Machine-learning estimates for materials that may not exist (not calculations).

| Compound | Symmetry | Theory | Result |
|---|---|---|---|
| R-3m RbSmS2(10-11) on P63/m Ca5P3O12F(11-20) | - | ML-r2SCAN+rVV10 | interface dipole -0.22 eV |
| Mg3Pd4Sn intermetallic | Pmmm, no. 47 | ML-r2SCAN | stiffness coefficient c13 96 GPa |